Formula	Symmetry	System	Functional	Remark	Result
α-Al(111) on orthorhombic BaSiO3(001)	-	-	ML-r2SCAN+rVV10	this method failed a lab check	work of interfacial separation 0.67 J m-2
Zn3V2O3S4	P63, #173	(10-10) face, from the bulk band edges	ML-r²SCAN	-	ionization potential 5.54 eV